Estimates for ideal, clean interfaces

formula & functional & remark & interface separation energy [J m⁻²] \\
\hline
W(111) (Im-3m)/Ba4As2O(101) (I4/mmm) stack & surrogate r²SCAN+rVV10 & this method failed a lab check: work of separation & 1.39 \\
W5Si3(100) (I4/mcm)/CdUO4(010) (Cmmm) stack & surrogate r²SCAN+rVV10 & this method failed a lab check: work of separation & 1.79 \\
GaSe(0001) (P-6m2)/ZnS(0001)A (P63mc) stack & surrogate r²SCAN+rVV10 & - & 0.12 \\
Ta2C(0001) (P-3m1)/Co2Si(001) (Pnma) stack & surrogate r²SCAN+rVV10 & - & 4.95 \\
Rh(100) (Fm-3m)/PtF4(100) (Fdd2) stack & surrogate r²SCAN+rVV10 & this method failed a lab check: work of separation & 1.76 \\
ZrTe(10-10) (P-6m2)/NbO(100) (Pm-3m) stack & surrogate r²SCAN+rVV10 & - & 1.52 \\
Cr(100) (Im-3m)/RuB2(110) (Pmmn) stack & surrogate r²SCAN+rVV10 & - & 3.89 \\
PdTe2(0001) (P-3m1)/Ag2F(01-11) (P-3m1) stack & surrogate r²SCAN+rVV10 & - & 0.99 \\
Ta4AlC3(0001) (P63/mmc)/KBrO3(11-20) (R3m) stack & surrogate r²SCAN+rVV10 & this method failed a lab check: work of separation & 6.57 \\
TiAlN2(001) (P4/mmm) [rock salt (100)]/SrSb2O6(10-12) (P-31m) stack & surrogate r²SCAN+rVV10 & this method failed a lab check: work of separation & 2.12 \\
Fm-3m SrF2(110) on Fm-3m ThO2(110) & surrogate r²SCAN+rVV10 & - & 1.87 \\
P63/mmc Os(0001) on Pm-3m HfIr3(111) & surrogate r²SCAN+rVV10 & - & 6.55 \\